Machine-learning estimates, not calculations

Crystal  Functional  Remark  Result
cubic PdCu3(100) covered by cubic Ni(100)  estimated r²SCAN+rVV10  -  work of separation (WoS) 3.7 J/m2
NiGe(011) (MnP type)/Ni(001) interface  estimated r²SCAN+rVV10  this method has passed no lab check, and failed one on pairs that react  interfacial cleavage energy 3.3 J/m2
trigonal SrGeTeO6(0001) covered by hexagonal ZrNi3(10-10)  estimated r²SCAN+rVV10  this method failed a lab check: work of separation  work of separation (WoS) 1.3 J/m2
P6/mmm YB2(11-20) on P63/mmc Co(10-10)  estimated r²SCAN+rVV10  -  work of separation (WoS) 3.5 J/m2
trigonal ZrTe2(0001) covered by trigonal Ti3O(10-10)  estimated r²SCAN+rVV10  -  work of separation (WoS) 1.8 J/m2
monoclinic TaSb2(001) covered by hexagonal Cd(0001)  estimated r²SCAN+rVV10  -  work of separation (WoS) 1.7 J/m2
hexagonal Hf5Si3(10-10) covered by tetragonal IrO2(100)  estimated r²SCAN+rVV10  -  work of separation (WoS) 6 J/m2
I4/mmm TiAl3(001) on P63/mmc NiSb(10-11)  estimated r²SCAN+rVV10  -  work of separation (WoS) 3.1 J/m2